Estimates, from a fitted model

# ML-estimated band gap [electronvolts]; ML-estimated highest Γ-point phonon frequency [cm⁻¹]
Rb₆Pr₅Se₇O₄ = 2.85 421
Cs₂Ge₃(SbS₅)₂ = 2.52 444
BaLa₀.₀₂Sr₀.₉₈Mo₂O₈ = 4.51 900
orthorhombic EuCrCuS₃ (Pnma) = 1.27 360
CsBi(SO₄)₂ = 4.07 1198
cubic ISe₂ (Pa3̄) = 1.57 262
Cd0.9Mg0.1Te = 1.71 232
Nd₂Tc₁.₉Ir₀.₁O₇ = 1.12 739
Eu₁.₉₆Sr₀.₀₄H₆Mg = 1.82 1363
orthorhombic Cu₇.₉Ag₀.₁SiSe₆ (Pmn2₁) = 1.37 408
CoCl₃ = 2.27 382
Lu₀.₄Nd₀.₆Ba₂Cu₄O₈ = 0.84 619
CoBr₂O₆ = 3.73 926
H8C6Te0.85P0.15B2O4 = 2.71 3733
NaCsZnS₂ = 3.72 332
Ag₂Bi₀.₉Fe₀.₁O₃ = 1.31 551